crystal & method & remark & barrier height for holes going from SnO2 to RbDyS2 [eV] \\
\hline
tin dioxide (110) [P42/mnm]/RbDyS2(11-20) [R-3m] stack & ML-r2SCAN+rVV10 with HSE06 band edges & 4f levels left out & -2.0 \\